BrH3Ni2O3 (P2_1/m), (0 1 2) surface, from the bulk band edges / ML-DFT-HSE06 / IP 6.67 eV
HfTi15S32 (R-3m), (10-11) surface / an ML model of the study of adsorption in HSE06+D4 (starting from r2SCAN's structures) / energy of adsorption of NH3 from the D4-corrected HSE06 hybrid functional -1.33 eV
C2HfNb (C2/m) / ML-DFT-r2SCAN / electrical resistivity at 300 K 21.2 uOhm cm
C4O4Ru (Ibam), F_O, growth conditions most conducive to defect formation / ML-r2SCAN+rVV10 with HSE06 band edges (remark: further charges may be stable) / formation energy (E_F = E_g/2) 1.76 eV